These calculated values have been blurred a little, so none is exact.

If you need the relative energy E_rel on an interior Si lattice site (main interface site taken as zero) for Sb in place of Ge or Si at the interface of Ge on Si(110) (1.59×10¹⁴ per cm²), approximate HSE06 hybrid DFT gives about -0.07 eV.
For the largely disordered Au3Hf/a-HfSiO4 interface, with 4.5 interfacial O atoms per nm² (remark: a learned potential made the glass), the work of separation W_sep without relaxation expected from approximate r2SCAN meta-GGA is 2.38 J/m^2.
Result for In on Hf's site next to interstitial Li in monoclinic HfO2 (P21/c), approximate PBE0 level, binding energy of the complex for In_{Hf}[0] + Li_{i}[+] ⇌ (In_{Hf}–Li_{i})[+] (positive means attraction): 0.1 eV.
For the work of separation W_sep without relaxation for the largely disordered Al3Hf/a-HfSiO4 interface, with 7 interfacial O atoms per nm² (remark: a learned potential made the glass), the approximate r2SCAN meta-GGA value is about 2.48 J/m^2.
As for Mn in place of Al or Ga at the interface of Al0.5Ga0.5As on GaAs(001) (1.56×10¹⁴ per cm²), the energy of segregation to the interface from within GaAs with approximate r2SCAN meta-GGA comes out at about 0.03 eV.
The approximate r2SCAN meta-GGA data give the ΔE_m for 3D migration for Sb migration by the interstitial mechanism in SiC (F-43m, 3C, charge +3) (remark: r2SCAN's barrier changed by -0.59 eV from the smaller supercell to the larger, so it may not be converged in the cell's size; In r2SCAN a form with the displaced host atom further from the guest, or the host further rearranged, lies up to 0.5 eV below the lowest compact form) as about 3.59 eV.
The electron barrier height that approximate r2SCAN with HSE06 band edges assigns to the AlN (000-1)/Sn interface (remark: this method failed its lab check) is 3.21 eV.
For a system consisting of iron in tungsten at 600 K, the approximate r2SCAN meta-GGA free energy change per solute atom on segregation from the bulk to grain boundaries is -0.82 eV.
This section concerns C substituting for O complexed with F substituting for O in baddeleyite (zirconia), whose binding energy of the complex for neutral defects (positive means attraction) in approximate HSE06 hybrid DFT is 1.93 eV.
With exchange and correlation described by approximate HSE06+SOC, the change in electron Schottky barrier height for substitutional Se_Si on the film side of the a-Ti0.50(Si,Ge)0.50/Si0.5Ge0.5 interface (wide sample 9, site 37, coordination: 6 Ti + 1 Si) is about 0.0 eV.
The approximate r2SCAN meta-GGA functional places the energy of segregation to the interface from within InP for the Al-on-Ga or Al-on-In substitutional defect at the interface of In0.5Ga0.5As on (001) InP (1.43 x 10^14 cm^-2) at -0.09 eV.
With exchange and correlation described by approximate r2SCAN+rVV10 with HSE06 band edges, the valence band offset E_v(Bi2SiO5) − E_v(Cu3NbS4) for Bi2SiO5 (110) on a Cu3NbS4 (110) substrate is -1.67 eV.
We consider Sr substituting for Zr complexed with the O vacancy in baddeleyite (zirconia), for which the approximate r2SCAN meta-GGA lowest energy found relative to the nearest-neighbour configuration for defects 4.31 Å apart in charge state 0 is 1.1 eV.
The approximate r2SCAN meta-GGA free energy change per solute atom on segregation from the bulk to grain boundaries for Hg in Al at 500 K is -0.48 eV.
For a system consisting of migration of the vanadium interstitial in hafnium silicate (I4_1/amd, no. 141, zircon-type, +2 charge state, unpaired electrons: 3), the approximate r2SCAN meta-GGA migration energy barrier along the [0 0 1] direction is 1.6 eV.
Q: What is the approximate HSE06 hybrid DFT binding energy of the complex for neutral defects (positive means attraction) for Mg substituting for Sc complexed with N substituting for O in cubic scandium oxide (Ia-3, no. 206)? A: about 1.46 eV.
